Surrogate-model predictions for real and hypothetical materials (not first-principles results).

| Formula | Space group | Theory | Total (electronic + ionic) dielectric constant |
|---|---|---|---|
| Ca2GeO3Cl2 | I4/m | ML-r2SCAN meta-GGA | 10.3 |
| Pt₂GeO₆ | C2/m | ML-r2SCAN meta-GGA | 10.3 |
| Ba11LaNpIr4O24 | P-31c | ML-r2SCAN meta-GGA | 22.2 |
| V₇Si₃SeS₁₃ | P4₂/m | ML-r²SCANh | 11.1 |
| Rb2ZnSnO4 | Pca21 | ML-PBEsol+U | 9.6 |
| MgInAlSiS6 | P31 | ML-r2SCAN meta-GGA | 8.3 |
| Zr₅Ge₃O₁₆ | P-4 | ML-r2SCAN meta-GGA | 19.9 |
| NaGeS2 | P-1 | ML-r²SCAN and r²SCAN+rVV10 | 9.4 |